Q: What does ML-r2SCAN+rVV10 give for SnCrAuTe₅ (P2₁/m)?
A: The predicted energy band gap is 0.00 eV.

Task: estimate the ML-r2SCAN+rVV10 result for Pm-3n Nb3Te(111) on Fm-3m SrSe(100) (remark: this method failed a lab check).
Answer: work of separation (WoS) 1.18 J m-2

Q: What does ML-r2SCAN give for the interface between LaMn and a-ZrO₂ (remark: a learned potential made the glass)?
A: The unrelaxed work of adhesion is 3.37 J m-2.

Q: What does an ML model of the study of a defect (r2SCAN, against HSE06's band edges, with one trapped carrier's self-interaction removed) give for a Co_Zr center in alpha-zirconium tungstate (remark: further charges may be stable)?
A: The defect formation energy at mid-gap under the most favorable growth conditions is 1.83 eV.